Approximate values: calculated results with some random noise added.

Using approximate r2SCAN+rVV10 with HSE06 band edges, we find that the hole barrier from the lower sheet into the upper for BiITe on PtSe2 (remark: this method failed a lab check: barrier for holes) is -0.4 eV.
Here the hole barrier from the lower sheet into the upper for 1L-SnSb$_2$Te$_4$/1L-InSe (remark: this method failed a lab check: barrier for holes) is given by approximate r2SCAN+rVV10 with HSE06 band edges as about -1.43 eV.
Within the approximate r2SCAN+rVV10 with HSE06 band edges approximation, the hole barrier from the lower sheet into the upper for 1L-WTeSe/1L-ZrSeS (remark: this method failed a lab check: barrier for holes) takes the value -0.88 eV.
Using approximate r2SCAN+rVV10 with HSE06 band edges, we find that the hole barrier from the lower sheet into the upper for 1L-SnSb$_2$Te$_4$/1L-In2Se3-oct (remark: unreliable, as it has next to no gap; this method failed a lab check: barrier for holes) is about -1.72 eV.
For the hole barrier from the lower sheet into the upper of PtSeS on In2Se3-tet (remark: this method failed a lab check: barrier for holes), approximate r2SCAN+rVV10 with HSE06 band edges yields 1.4 eV.
The approximate r2SCAN+rVV10 with HSE06 band edges value of the hole barrier from the lower sheet into the upper for 1L-ZnPS$_3$/1L-PbI$_2$ (remark: this method failed a lab check: barrier for holes) is about 0.4 eV.
Approximate r2SCAN+rVV10 with HSE06 band edges hole barrier from the lower sheet into the upper for 1L-PbO/1L-ZrNBr (remark: this method failed a lab check: barrier for holes): about -1.33 eV.
Within approximate r2SCAN+rVV10 with HSE06 band edges, the hole barrier from the lower sheet into the upper for 1L-phosphorene/1L-CdI$_2$ (remark: this method failed a lab check: barrier for holes) comes to about -1.01 eV.
Question: For 1L-Bi$_2$Se$_3$/1L-phosphorene (remark: unreliable, as it has next to no gap; this method failed a lab check: barrier for holes), what is the hole barrier from the lower sheet into the upper in approximate r2SCAN+rVV10 with HSE06 band edges? Answer: 0.63 eV.
The hole barrier from the lower sheet into the upper for 1L-HfSSe/1L-ZrSSe (remark: this method failed a lab check: barrier for holes), according to approximate r2SCAN+rVV10 with HSE06 band edges, is 0.0 eV.
Checked the approximate r2SCAN+rVV10 with HSE06 band edges hole barrier from the lower sheet into the upper for BiOCl on Mo0.5W0.5Se2 (remark: this method failed a lab check: barrier for holes) and got 2.5 eV.
When LaOCl on SnSe2 (remark: this method failed a lab check: barrier for holes) is treated with approximate r2SCAN+rVV10 with HSE06 band edges, the hole barrier from the lower sheet into the upper is 1.60 eV.
Note on 1L-GeS/1L-InSe (remark: this method failed a lab check: barrier for holes): hole barrier from the lower sheet into the upper with approximate r2SCAN+rVV10 with HSE06 band edges is about -0.9 eV.
Result for 1L-WSi$_2$N$_4$/1L-ZrNCl (remark: this method failed a lab check: barrier for holes), approximate r2SCAN+rVV10 with HSE06 band edges level, hole barrier from the lower sheet into the upper: about -1.79 eV.
The predicted hole barrier from the lower sheet into the upper for 1L-HfS$_2$/1L-MoSTe (remark: unreliable, as it has next to no gap; this method failed a lab check: barrier for holes), using approximate r2SCAN+rVV10 with HSE06 band edges, is 2.15 eV.
For ZrNI on ZrNCl (remark: this method failed a lab check: barrier for holes), we find the approximate r2SCAN+rVV10 with HSE06 band edges hole barrier from the lower sheet into the upper to be -1.85 eV.
The hole barrier from the lower sheet into the upper obtained with approximate r2SCAN+rVV10 with HSE06 band edges for 1L-BiTeBr/1L-WSeS (remark: this method failed a lab check: barrier for holes) is 1.3 eV.
System: 1L-HfSe$_2$/1L-BiTeI (remark: this method failed a lab check: barrier for holes); functional: approximate r2SCAN+rVV10 with HSE06 band edges; hole barrier from the lower sheet into the upper: about -0.80 eV.
